Estimated by a model fitted to DFT

crystal, symmetry, system, functional, result
wurtzite ZnO, -, Ba at a Zn site paired with a K_i interstitial, ML-estimated HSE06, Fermi-level-dependent binding energy at mid-gap 0.1 eV
4H-SiC, -, B_C-F_C pair, ML-estimated HSE06, binding energy evaluated at mid-gap 1 eV
rutile SnO2, -, P substituting for O directly beside one Mn atom in place of a host Sn atom, ML-estimated HSE06, defect-pair binding energy for Mn_Sn(0) + P_O(-1) → Mn_Sn–P_O(-1) 0.68 eV
rock-salt MgO, -, one Li atom in place of a host Mg atom with C on the Mg sublattice as its nearest neighbour, estimated HSE06, binding energy for C_Mg(-1) + Li_Mg(-1) → C_Mg–Li_Mg(-2) 0.09 eV
A-type La2O3, -, nearest-neighbour pair of Te substituting for O and one Ti atom in place of a host La atom, estimated HSE06, reaction energy gain for Te_O(+2) + Ti_La(+1) → Te_O–Ti_La(+3) 1.03 eV
zircon-type HfSiO4, -, Mg atom occupying a Si site paired with P on the Si site, surrogate HSE06, "complex binding energy, Mg_Si(-1) + P_Si(+1) → Mg_Si–P_Si(0) 0.51 eV"
sapphire (Al2O3), -, nearest-neighbor pair of a Cu atom at an interstitial site and substitutional Ge on the Al sublattice, estimated HSE06, binding energy for Ge_Al(-1) + Cu_i(-1) → Ge_Al–Cu_i(-2) 1.55 eV
C-type Y2O3, -, Fe interstitial as a nearest neighbour of the Se-on-O substitution, estimated HSE06, binding energy (positive if they attract) (Se_O(-1) + Fe_i(-1) → Se_O–Fe_i(-2)) 0.44 eV
alpha-GaN, -, Be_Ga substitution next to N on the Ga site, ML-estimated HSE06, defect-pair binding energy for Be_Ga(-1) + N_Ga(+1) → Be_Ga–N_Ga(0) 0.84 eV
bixbyite In2O3, -, "extra, interstitial K atom beside substitutional Zn on the In sublattice", ML-estimated HSE06, binding energy (positive if they attract) (Zn_In(0) + K_i(+1) → Zn_In–K_i(+1)) 0.42 eV
zinc-blende ZnS, F-43m, complex of the Ag_Zn substitutional defect and substitutional Nb on the Zn site at nearest-neighbour separation, ML-predicted HSE06, complex binding energy with E_F at the conduction band's bottom -0.19 eV
rhombohedral LaAlO3, R-3c, substitutional tin on the aluminum sublattice beside a germanium atom occupying an aluminum site, ML-predicted HSE06, binding energy for Ge_Al(0) + Sn_Al(0) + e⁻ → Ge_Al–Sn_Al(-1) 0.14 eV